Mg2SnO4 (Pbam) by ML-DFT-HSE06 => ion-clamped dielectric constant 3.34